## BaCd2As2 [P-3m1], Ba and Cd on each other's sites, charge: 0
ML-r²SCAN results
formation energy of a close antisite pair: 2.88 eV

## TiAl (101)/ZrSi2 (001) (C49 structure)
ML-r²SCAN+rVV10 results
remark: this method failed a lab check
interface separation energy: 3.14 J m⁻²

## Ba-Ag-Zn compound BaAg9Zn2 [No. 2]
ML-r²SCAN, quasi-harmonic to first order results
αV/3 at 300 K (r2SCAN): 20.7 ×10⁻⁶ K⁻¹

## manganese zirconium nitride MnZr2N3 [No. 139], neutral V_N, N-rich
ML-r²SCAN results
energy of formation: 2.00 eV

## Pt-In compound PtIn3 [No. 221], neutral V_In, In-rich
ML-r²SCAN results
energy of formation: 0.00 eV

## Hf3Y/Al2O3 gate stack
ML-r²SCAN results
remark: a learned potential made the glass
W_sep (unrelaxed): 3.69 J m⁻²

## Hf-Ir-Pd-Pt compound HfIr3PdPt [No. 10]
ML-r²SCAN results
compression modulus: 278 GPa

## KNbO3/Ba0.5Sr0.5Hf0.25Sn0.75O3 on BaTiO3(001)
an ML model of a dielectric-dependent hybrid+SOC results
remark: this method failed a lab check
valence band offset of the first layer with respect to the second layer: 0.61 eV

## francium lithium thorium sulfide FrLiThS3 [No. 63]
ML-HSE06 results
predicted energy band gap: 3.74 eV

## Ba-Sr-Ga compound Ba4SrGa [No. 187]
ML-r²SCAN results
predicted energy band gap: 0.00 eV

## NNdO4 (010) [No. 57]
ML-r²SCAN+rVV10 results
remark: 4f levels left out
ionization potential (IP): 7.47 eV

## P-3m1 TiSe2(0001) on I4/m Ga2Te5(121)
ML-r²SCAN+rVV10 with HSE06 band edges results
remark: this method failed a lab check
electron barrier height: 1.16 eV

## strontium calcium magnesium phosphide Sr3CaMg8P8 [No. 62]
ML-r²SCAN+rVV10 results
formation energy: -1.11 eV per atom

## TaS2–monolayer phosphorene interface
ML-r²SCAN+rVV10 with HSE06 band edges results
remark: this method failed a lab check
electron barrier height: 1.36 eV

## AlGaN2 (000-1) with a LuB2 overlayer
ML-r²SCAN with HSE06 band edges results
remark: this method failed a lab check
electron barrier height: 0.38 eV

## As4CdSi2Zn [No. 82], Ge_As
an ML model of the study of a defect (r²SCAN, against HSE06's band edges) results
remark: further charges may be stable
defect formation energy for a midgap Fermi level, minimized over the allowed atomic chemical potentials: 0.66 eV